formula & space group & system & theory & remark & result \\
\hline
hexagonal Ba3BO3P & P63/mmc, no. 194 & thulium replacing barium & ML-HSE06 & further charges may be stable; 4f levels left out & transition level above valence band (0/-1) 2.3 eV \\
K2PdCl6(100)/ZnO(0001)B interface, lattice match 2 & - & - & ML-r²SCAN+rVV10 with HSE06 band edges & - & valence offset (film less substrate) -1.2 eV \\
amorphous Sb32Ag3Se65 & - & - & ML-r²SCAN & a learned potential made the glass & static dielectric constant 26 \\
Pd(110)/single-layer BiOCl contact & - & - & ML-r²SCAN+rVV10 & - & unrelaxed work of separation 0.8 J/m² \\
Si0.8Zr0.2O0.24N1.173 glass & - & - & ML-r²SCAN+rVV10 & a learned potential made the glass & formation energy -1.5 eV/atom \\
LaY3C3 & R3c & - & ML-HSEsol & without LO-TO splitting & highest zone-center phonon 584 cm⁻¹ \\
tetragonal Sn3PtCa (112) & I4mm, no. 107 & - & ML-r²SCAN & - & surface energy 0.5 J/m² \\
crystalline Ir3NbC4 on amorphous Al2O3 & - & - & ML-r²SCAN & a learned potential made the glass & unrelaxed work of separation 1.4 J/m² \\
trigonal Hf3SiC2 (0001) & P-31m, no. 162 & - & ML-RPBE & - & adsorption energy of N by RPBE -2.4 eV \\
hexagonal aluminum antimonide (AlSb) & P63mc, no. 186 & carbon replacing antimony & ML-HSE06 & further charges may be stable & transition level above valence band (0/-1) 0.1 eV \\
rhombohedral Cu8Sb6Te6S9 & R-3m, no. 166 & nitrogen replacing sulfur & ML-HSE06 & further charges may be stable & transition level above valence band (0/-1) 0.0 eV \\
tetragonal Bi2Mn3Ba2O2 & I4/mmm, no. 139 & - & ML-r²SCAN & - & estimated band gap 0.1 eV \\
monoclinic PdCs6Ge4Cl24 & Cm, no. 8 & - & ML-r²SCAN+rVV10 & - & estimated band gap 1.7 eV \\
β-silicon nitride-type Si3N4(0001)–Cr(110) interface & - & - & ML-r²SCAN+rVV10 with HSE06 band edges & - & electron barrier 3.5 eV \\
79.5SiO2·16.9Ta2O5·3.6Al2O3 glass & - & - & ML-HSE06 & a learned potential made the glass & estimated gap with tail states 5.1 eV \\
Ge22Sb13Se65 glass & - & - & ML-r²SCAN+D3 & a learned potential made the glass & estimated gap without tail states 1.7 eV \\
tetragonal CaFrP & P4/nmm, no. 129 & - & ML-r²SCAN+rVV10 & - & electron effective mass 0.3 electron masses \\
orthorhombic Lu2AtCBr & C2221, no. 20 & - & ML-r²SCAN+rVV10 & - & estimated band gap 1.0 eV \\
rhombohedral InCdAsS & R3m, no. 160 & - & ML-r²SCAN & - & static dielectric constant 12 \\
monoclinic Pt2Sn4GaY3 & C2/m, no. 12 & - & ML-r²SCAN, quasi-harmonic to first order & - & mean linear thermal expansion at 300 K by r2SCAN 14 10⁻⁶/K \\
orthorhombic PrNaSiO4 & Pnma, no. 62 & - & ML-r²SCAN & - & shear modulus 44 GPa \\
tetragonal Zn3RuLa4 (100) & I4/mmm, no. 139 & - & ML-r²SCAN & - & surface energy 0.9 J/m² \\
monoclinic FeNaTeO6 & C2, no. 5 & - & ML-HSE06 & - & estimated band gap 2.7 eV \\
I41md NbP(001) on Pmn21 Ag3PS4(100) & - & - & ML-r²SCAN+rVV10 & this method failed a lab check & work of separation 2.8 J/m² \\